Approximate values from a learned model for materials that may not exist (not calculations)

Within ML-r²SCAN+rVV10, amorphous 37B2O3–63TiO2 (mol%) (remark: a learned potential made the glass) is found to have a density of 2.9 g/cm³.
Within ML-HSE06, the YBO3(2 1 0) surface [Pnma] (from the bulk band edges) is found to have an ionization energy of 7.6 eV.
Within ML-r²SCAN+rVV10 with HSE06 band edges, a Si-for-In substitution (Si_In) in InBeLiSe3 [Cm] (growth conditions giving the lowest defect formation energy) (remark: further charges may be stable) is found to have a formation energy with Fermi level in mid gap of 0.5 eV.
1L-WSSe (S side down) contacted by Tl(0001) was studied in ML-r²SCAN+rVV10, where its unrelaxed work of separation equals 0.5 J/m².
InBaSiH [P3m1] was studied in ML-r2SCAN, where its mean electron mass equals 0.27 m_e.
the Ga6Cu11Y2(10-11) surface [R-3m] was studied in ML-RPBE, where its adsorption energy of H by RPBE equals -0.3 eV.
Within ML-r2SCAN, Ga8Hf3GeO20 [Aem2] is found to have a mean lattice thermal conductivity with one isotope of each element at 300 K by the Boltzmann equation in r2SCAN of 5 W/(m K).
Cu3P2O8 [P2_1/c] was studied in ML-PBEsol+U (remark: without LO-TO splitting), where its top optical phonon equals 1099 cm-1.